Surrogate-model predictions

- β-Ga2O3 (C2/m), complex of Sn substituting for Ga and a Li atom at an interstitial site: ML-HSE06 defect-pair binding energy for Sn_Ga(+1) + Li_i(+1) + 2 e⁻ → Sn_Ga–Li_i(0) -0.27 eV
- sphalerite (ZnS), Y on the Zn site beside a W_Zn substitution: estimated HSE06 fixed-charge binding energy for W_Zn(-2) + Y_Zn(+1) → W_Zn–Y_Zn(-1) 1.04 eV
- wurtzite GaN, Re on Ga's site next to Ta on Ga's site: ML-HSE06 reaction energy gain for Re_Ga(0) + Ta_Ga(+1) → Re_Ga–Ta_Ga(+1) 0.92 eV
- o-HfO2 (Pca21), substitutional Ta on the Hf sublattice beside K replacing a Hf atom: estimated HSE06 binding energy for K_Hf(-1) + Ta_Hf(+1) → K_Hf–Ta_Hf(0) 0.55 eV
- InGaZnO4 (P2/m), nearest-neighbour configuration of Y on the Ga sublattice and a single W atom replacing Zn, an ordered alloy: surrogate HSE06 neutral complex dissociation energy 0.1 eV
- CuAu-I ordered InGaAs2 (P-4m2), first-neighbour pair formed by Sb substituting for In and P on the As sublattice, an ordered alloy: surrogate HSE06 binding energy of the +2 complex -0.06 eV
- θ-Al2O3 (C2/m), interstitial Co atom in the first coordination shell of a vacancy on the O sublattice: ML-estimated HSE06 binding energy of the complex formed via v_O(+1) + Co_i(+1) → v_O–Co_i(+2) 0.4 eV
- HfZrO4 (Pc), Ba on Zr's site next to P on Hf's site, an ordered alloy: surrogate HSE06 binding energy with the Fermi level at the host's own trapped hole's level 0.9 eV